tetragonal ZrO2 (100)/cubic GeTe (110) was studied in ML-r2SCAN+rVV10, where its interface dipole potential equals -1.57 eV.